# Learned estimates of DFT results for known or invented materials (not simulated directly)

| Crystal | Space group | Case | Method | Energy to exchange two nearby atoms [eV] |
|---|---|---|---|---|
| Ca4RuO6 | R-3c | Ru and Ca on each other's sites, charge: 0 | ML-DFT-r2SCAN | 2.72 |